Machine-learning estimates, not calculations

With surrogate HSE06, we obtain for a nearest-neighbor pair of an O_i interstitial and a Be_i interstitial in zinc-blende GaAs (F-43m) a pair binding energy for a Fermi level at the valence band's top of 0.4 eV.
Calculations on one Ca atom in place of a host Si atom immediately neighbouring B substituting for Si in 4H-SiC with ML-estimated HSE06 yield a binding energy associated with B_Si(-1) + Ca_Si(-1) → B_Si–Ca_Si(-2) of 0.32 eV.
Calculations on the Fe_Zr substitutional defect adjacent to a single F atom replacing O in monoclinic ZrO2 (P21/c) with estimated HSE06 yield a complex binding energy, F_O(+1) + Fe_Zr(-2) → F_O–Fe_Zr(-1) of 0.75 eV.
Calculations on the 1NN complex of the K_Ga substitutional defect with one Mg atom in place of a host Ga atom in β-Ga2O3 with surrogate HSE06 (remark: shallow levels aren't counted) yield a thermodynamic charge transition level (+1/0) from the valence band of 0.83 eV.
With estimated HSE06, we obtain for N on Si's site next to interstitial Fe in c-Si a pair binding energy at total charge -1 of 1.14 eV.
Calculations on As at an O site paired with an extra, interstitial Cu atom in polar orthorhombic HfO2 (Pca21) with ML-estimated HSE06 (remark: shallow levels aren't counted) yield a CBM-referenced depth of ε(+7/+6) of 4.93 eV.
With surrogate HSE06, we obtain for the Mg_W-Si_W complex in bulk 2H-WS2 (remark: shallow levels aren't counted) a ε(-2/-3) referenced to the valence band edge of 1.34 eV.
Calculations on the Ca_In-O_i complex in zinc-blende InP with ML-HSE06 yield a binding energy with pair and constituents neutral of 0.28 eV.
Calculations on a complex of a Li dopant on an Al site and vanadium in an interstitial position in 2H-aluminium nitride with estimated hybrid DFT (HSE06) yield a binding energy (positive if they attract) (Li_Al(-2) + vanadium_i(0) → Li_Al–vanadium_i(-2)) of 0.8 eV.
With surrogate HSE06, we obtain for O replacing a N atom next to a Ta atom occupying a Ga site in wurtzite GaN (remark: shallow levels aren't counted) a transition level above valence band (+2/+1) of 2.19 eV.
With ML-estimated HSE06, we obtain for As_O + V_O complex carrying total charge -1 in Al2O3 (C2/m) (θ-phase) a migration barrier of 4.35 eV.
Calculations on Se on O's site next to Zn on Si's site in α-quartz SiO2 with estimated HSE06 (remark: shallow levels aren't counted) yield a +2/+1 level relative to the VBM of 1.45 eV.
Calculations on the Ag_Si-Zr_Si pair in HfSiO4 (I41/amd) with surrogate HSE06 (remark: shallow levels aren't counted) yield a 0/-1 thermodynamic level (from VBM) of 1.3 eV.
With ML-predicted HSE06, we obtain for the 1NN complex of substitutional La on the Mo site with substitutional Nb on the Mo site in bulk 2H-MoS2 a complex binding energy, La_Mo(0) + Nb_Mo(-1) → La_Mo–Nb_Mo(-1) of 0.12 eV.
Calculations on P on interstitial sites in charge state +3 in cuprite Cu2O with ML-r2SCAN yield a migration barrier of 1.12 eV.
With ML-predicted HSE06, we obtain for a Ba_Ge substitution paired with substitutional Sb on the Ge sublattice in rutile GeO2 a binding energy at E_F = the valence band's top of -0.32 eV.